Rough figures, taken from calculations and perturbed at random

- zinc-blende InP, missing P atom: approximate HSE06 location of ε(+3/+1) above the valence band edge 0.15 eV
- θ-Al2O3 (C2/m), substitutional Hf on the Al site with F on the O sublattice as its nearest neighbour: approximate HSE06 0/-1 level relative to the VBM 4.69 eV
- beta-Ga2O3, complex of Ti on the Ga sublattice and substitutional Zr on the Ga site at nearest-neighbour separation: approximate HSE06 binding energy of the pair in charge state +2 0.17 eV
- 4H-SiC, complex of Be substituting for Si and the Mg-on-Si substitution at nearest-neighbour separation: approximate HSE06 (remark: Be_Si–Mg_Si(-4) may not be converged) energy released by the reaction Be_Si(-2) + Mg_Si(-2) → Be_Si–Mg_Si(-4) -1.53 eV
- zinc-blende AlAs, Si_Al–V_Al pair in charge state -2: approximate HSE06 migration barrier (in all three dimensions) 2.56 eV
- bulk 2H-MoS2, complex of the F_S substitutional defect and Ta substituting for Mo at nearest-neighbour separation: approximate HSE06 distance of the 0/-1 level below the conduction band 0.35 eV
- bixbyite Sc2O3, magnesium replacing a scandium atom: approximate HSE06 (remark: the host may rearrange around Mg_Sc(+1)) transition level above valence band (+1/0) 0.54 eV
- α-quartz SiO2 (P3221), single O vacancy and the V_Si defect on neighbouring sites: approximate HSE06 (remark: v_O–v_Si(-2) may not be converged; the host may rearrange around v_Si(-2)) binding energy (positive if they attract) (v_O(0) + v_Si(-2) → v_O–v_Si(-2)) 5.45 eV
- monoclinic HfO2, first-neighbour pair formed by one Ti atom in place of a host Hf atom and an interstitial N atom: approximate HSE06 (remark: Ti_Hf–N_i can rearrange into a lower defect) +1/-1 level below the conduction band minimum 3.02 eV
- wurtzite AlN, B substituting for Al paired with Si at an Al site: approximate HSE06 location of ε(+1/0) above the valence band edge 5.15 eV
- quartz-type GeO2, vacant O site in the first coordination shell of substitutional Al on the Ge site: approximate HSE06 stabilization energy of the pair in Al_Ge(-1) + v_O(+1) → Al_Ge–v_O(0) 1.34 eV
- diamond cubic Si, Bi atom occupying a Si site paired with Pt in place of one Si atom: approximate HSE06 (remark: Bi_Si–Pt_Si(-1) has rearranged away from the named sites) ε(0/-1) referenced to the valence band edge 0.91 eV